Approximate values from a learned model for real and hypothetical materials (not simulated directly).

Crystal, Symmetry, Method, Elastic shear modulus [GPa]
Nb3AsS6, P6322, ML-r²SCAN, 46
Ba3La2Ga3, Immm, ML-r²SCAN, 15
Zr2GaC, P63/mmc, ML-r²SCAN, 94
Cu4Lu3SmO8, P42/mmc, ML-r²SCAN, 36